Calculated results with some random noise added

* α-quartz SiO2, first-neighbour pair formed by the Al-on-Si substitution and a single N atom replacing O: approximate HSE06 energy released by the reaction Al_Si(0) + N_O(0) → Al_Si–N_O(0) 1.88 eV
* corundum (Al2O3), Y on the Al sublattice and La on the Al sublattice on neighbouring sites: approximate HSE06 binding energy (Fermi level at mid-gap) -0.3 eV
* 2H-MoS2 (P63/mmc), Re on Mo's site next to interstitial H: approximate HSE06 (remark: the donor level of Re_Mo is probably too deep) stabilization energy of the pair in Re_Mo(0) + H_i(0) → Re_Mo–H_i(0) 0.37 eV
* CaF2 (Fm-3m), Y at a Ca site beside substitutional La on the Ca sublattice: approximate HSE06 complex binding energy with E_F at mid-gap -0.66 eV
* bixbyite In2O3 (Ia-3), nearest-neighbour configuration of C on the O sublattice and the C-on-O substitution: approximate HSE06 (remark: C_O–C_O(+8) is lower with its parts further apart; C_O–C_O(+8) may not be converged; the host may rearrange around C_O(+4); a level of C_O–C_O may be missing) binding energy (positive if they attract) (C_O(+4) + C_O(+4) → C_O–C_O(+8)) -4.08 eV
* diamond, O on the C sublattice with As occupying one C site as its nearest neighbour: approximate HSE06 Fermi-level-dependent binding energy at the valence band's top -0.52 eV
* HfO2 (Pca21), tantalum substituting for hafnium paired with a hydrogen atom at an interstitial site: approximate HSE06 binding energy of the complex formed via Ta_Hf(+1) + H_i(+1) → Ta_Hf–H_i(+2) -0.23 eV
* rhombohedral LaAlO3, N at an O site paired with a vacant Al site: approximate HSE06 (remark: the host may rearrange around N_O–v_Al(+4); the host may rearrange around v_Al(+1)) energy lowering upon pairing, N_O(+3) + v_Al(+1) → N_O–v_Al(+4) 7.19 eV
* hexagonal La2O3, Al_La-Hf_La complex: approximate HSE06 (remark: a level of Hf_La(0) may be missing) binding energy (positive if they attract) (between neutral defects) 0.32 eV
* 3C-SiC, complex of the C vacancy and a missing C atom: approximate HSE06 neutral complex dissociation energy 2.12 eV
* zinc-blende GaAs, N_As substitutional defect in the first coordination shell of the V_As defect: approximate HSE06 (remark: N_As–v_As can rearrange into a lower defect; v_As can rearrange into a lower defect) binding energy at E_F = the conduction band's bottom 0.09 eV
* wurtzite AlN (P63mc), nearest-neighbor pair of Hf at an Al site and a Be_Al substitution: approximate HSE06 binding energy (positive if they attract) (Fermi level at mid-gap) 0.96 eV
* diamond cubic Si (Fd-3m), empty Si lattice site immediately neighbouring the Si vacancy: approximate HSE06 (remark: the host may rearrange around v_Si(-2)) binding energy with the Fermi level at the conduction band's bottom 1.64 eV
* HfZrO4 (Pc), Mg on Hf's site next to Sr on Hf's site, an ordered alloy: approximate HSE06 fixed-charge binding energy (q = -4) -0.36 eV
* wurtzite ZnO (P63mc), N on O's site next to Sn on Zn's site: approximate HSE06 E_B (neutral) 3.3 eV
* alpha-GaN, Ge on Ga's site next to a vacancy of N: approximate HSE06 stabilization energy of the pair in Ge_Ga(+1) + v_N(+1) → Ge_Ga–v_N(+2) -0.62 eV
* 2H-WSe2, complex of substitutional O on the Se sublattice and a H atom at an interstitial site: approximate HSE06 pair binding energy for a Fermi level at the conduction band's bottom -0.12 eV
* Cu2O (Pn-3m), Cl on O's site next to interstitial H: approximate HSE06 complex binding energy, Cl_O(+1) + H_i(+1) → Cl_O–H_i(+2) 0.08 eV
* tetragonal GeO2, complex of a single N atom replacing O and the Ga-on-Ge substitution at nearest-neighbour separation: approximate HSE06 binding energy in the neutral charge state -0.02 eV
* zircon, ZrSiO4, complex of Al substituting for Si and N substituting for O: approximate HSE06 (remark: the host may rearrange around Al_Si–N_O(+2)) pair binding energy at total charge +2 3.24 eV
* orthorhombic Si2N2O, one F atom in place of a host O atom directly beside a single O vacancy: approximate HSE06 stabilization energy of the pair in F_O(+1) + v_O(+2) → F_O–v_O(+3) -0.74 eV
* rutile TiO2 (P42/mnm), substitutional Nb on the Ti site adjacent to an interstitial H atom: approximate HSE06 (remark: sensitive to the host's soft mode) binding energy (positive if they attract) (Fermi level at the host's own trapped hole's level) -0.04 eV
* monoclinic ZrO2 (P21/c), nearest-neighbor pair of Si substituting for Zr and substitutional Si on the Zr sublattice: approximate HSE06 binding energy of the neutral pair 1.32 eV
* cubic BN, single Mg atom replacing B immediately neighbouring substitutional Mg on the B site: approximate HSE06 binding energy of the complex formed via Mg_B(0) + Mg_B(0) → Mg_B–Mg_B(0) 0.35 eV
* β-Ga2O3, Li on Ga's site next to interstitial H: approximate HSE06 (remark: the host may rearrange around Li_Ga–H_i(+2)) pair binding energy for a Fermi level at the host's own trapped hole's level 0.23 eV
* cubic BAs (F-43m), C_As-V_As complex: approximate HSE06 (remark: C_As–v_As(-1) can rearrange into a lower defect; v_As(0) can rearrange into a lower defect) energy released by the reaction C_As(-1) + v_As(0) → C_As–v_As(-1) 0.93 eV
* wurtzite BeO, substitutional Li on the Be site immediately neighbouring an extra H atom between lattice sites: approximate HSE06 complex binding energy for total charge -2 -0.58 eV
* litharge-type SnO, nearest-neighbor pair of sodium replacing a tin atom and substitutional gallium on the tin sublattice: approximate HSE06 association energy for Ga_Sn(+1) + Na_Sn(-1) → Ga_Sn–Na_Sn(0) 0.23 eV
* crystalline InGaZnO4, with Ga and Zn ordered in rows, H_i interstitial next to an O interstitial: approximate HSE06 binding energy (positive if they attract) (H_i(+1) + O_i(0) → H_i–O_i(+1)) -0.13 eV